Estimates from a network trained on simulations for possibly hypothetical materials (not calculations):

At the ML-RPBE level, the (010) surface of AlGa3Cu6W2 (Cmmm) shows an adsorption energy of H by RPBE of -0.15 eV.

According to an ML model of the study of adsorption in HSE06 (starting from r2SCAN's structures), the (100) surface of Pt5N3 (C2/m) has an adsorption energy of H by HSE06 of -0.81 eV.

According to ML-RPBE, a (7 1 0) slab of Rh3Bi2Te2 (C2/m) has an adsorption energy of O by RPBE of 1.49 eV.

At the ML model of the study of adsorption in HSE06+D4 (starting from r2SCAN+rVV10's structures) level, a (1 1 0) slab of kesterite Ag2ZnSiSe4 shows an adsorption energy of S by HSE06+D4 of 0.11 eV.

According to ML-r²SCAN, a (1 0 0) slab of Ga2Ni2Ir5Au (P4/mbm) has an adsorption energy of CO by r2SCAN of -2.24 eV.

At the ML-BEEF-vdW, on RPBE's structures level, the (0001) surface of W6TiGa5 (P63/mmc) shows an adsorption energy of OH by BEEF-vdW of -1.05 eV.

At the ML-RPBE level, a (0 0 1) slab of Ti3Ru5P4 (I4mm) shows an adsorption energy of C by RPBE of 2.13 eV.

According to ML-RPBE, a (0 0 1) slab of Y5Co2Sn (I4/mcm) has an adsorption energy of N by RPBE of -2.10 eV.